These calculated values have been blurred a little, so none is exact

approximate HSE06 run on monoclinic HfO2, complex of a lanthanum atom occupying a hafnium site and a Cu_i interstitial finished: ε(+2/+1) above the valence band maximum = 1.03 eV